Estimated by a model fitted to DFT

When an extra Be atom between lattice sites adjacent to a single In atom replacing Si in 4H-SiC [P63mc] is calculated with ML-predicted HSE06, the pair binding energy at total charge -1 is 0.24 eV.
When Cd on Hf's site next to a vacancy of Hf in monoclinic HfO2 is calculated with ML-predicted HSE06, the binding energy, neutral complex from neutral partners is 1.14 eV.
We ran ML-estimated HSE06 on a nearest-neighbor pair of Zn replacing a Ti atom and F on the O site in tetragonal SrTiO3 [I4/mcm] and found that its Fermi-level-dependent binding energy at the conduction band's bottom is 0.22 eV.
When Mn in place of one Si atom paired with N replacing an O atom in hafnon (HfSiO4) is calculated with ML-estimated HSE06, the energy lowering upon pairing, Mn_Si(+1) + N_O(+1) → Mn_Si–N_O(+2) is 1.14 eV.
We ran surrogate HSE06 on interstitial Li immediately neighbouring Ag occupying one Zr site in monoclinic ZrO2 [P21/c] and found that its charge-neutral pair binding energy is 4.97 eV.
We ran ML-estimated HSE06 on a complex of the Ga vacancy and a single Mn atom replacing In at nearest-neighbour separation in InGaZnO4 [P2/m] (an ordered alloy) and found that its association energy for Mn_In(0) + v_Ga(0) → Mn_In–v_Ga(0) is 0.19 eV.
When Sr on Mo's site next to Sr on Mo's site in 2H-MoS2 [P63/mmc] is calculated with ML-predicted HSE06, the reaction energy gain for Sr_Mo(-2) + Sr_Mo(-1) → Sr_Mo–Sr_Mo(-3) is 0.12 eV.
We ran ML-HSE06 on Ca on Al's site next to interstitial Na in wurtzite AlN and found that its charge-conserving binding energy for Ca_Al(0) + Na_i(+1) → Ca_Al–Na_i(+1) is 0.41 eV.
When one C atom in an interstitial position with the P_Ge substitutional defect as its nearest neighbour in tetragonal GeO2 is calculated with estimated HSE06, the pair binding energy at total charge +2 is 0.31 eV.
When the Cu_i defect immediately neighbouring an extra C atom between lattice sites in diamond cubic Si [Fd-3m] is calculated with surrogate HSE06, the fixed-charge binding energy for C_i(0) + Cu_i(+1) → C_i–Cu_i(+1) is 0.81 eV.
When Re on Hf's site next to interstitial Na in HfZrO4 [Pc] (an ordered alloy) is calculated with estimated HSE06, the charge-conserving binding energy for Re_Hf(-2) + Na_i(+1) → Re_Hf–Na_i(-1) is 0.76 eV.
When an O interstitial beside Be at a Ga site in wurtzite GaN [P63mc] is calculated with ML-estimated HSE06, the energy lowering upon pairing, Be_Ga(-1) + O_i(0) → Be_Ga–O_i(-1) is 0.73 eV.
When a complex of B at a Ca site and an extra, interstitial Na atom in CaF2 [Fm-3m] is calculated with ML-estimated HSE06, the charge-conserving binding energy for B_Ca(+1) + Na_i(+1) → B_Ca–Na_i(+2) is 0.23 eV.
When Ge on Al's site next to interstitial vanadium (V, which isn't a vacancy) in α-Al2O3 [R-3c] is calculated with ML-predicted HSE06, the binding energy (positive if they attract) (Ge_Al(0) + vanadium_i(+1) → Ge_Al–vanadium_i(+1)) is 1.33 eV.
We ran ML-HSE06 on a nearest-neighbor pair of an extra, interstitial C atom and a Zr_In substitution in zinc-blende InP [F-43m] and found that its binding energy when E_F lies at the valence band's top is -0.35 eV.
When an extra, interstitial Be atom beside As replacing a Si atom in zinc-blende SiGe [F-43m] (an ordered alloy) is calculated with ML-estimated HSE06, the pair binding energy at total charge +1 is 0.16 eV.